RaYPt₅O₁₂ (space group P-31m, trigonal)
functional: ML-DFT (r2SCAN)
estimated electronic band gap: 0.00 eV